| Crystal | Space group | Functional | Remark | Result |
|---|---|---|---|---|
| monoclinic K2Mg13Mn3GeS19 | P21/c, no. 14 | ML-r2SCAN+rVV10 | - | CBM effective mass 2.71 m_e |
| GeO2-B2O3-TeO2-ZrO2 glass (21.2 mol% B2O3, 7.3 mol% TeO2 and 2.4 mol% ZrO2, balance GeO2) | - | ML-r2SCAN+rVV10 | a learned potential made the glass | E_form -1.98 eV atom⁻¹ |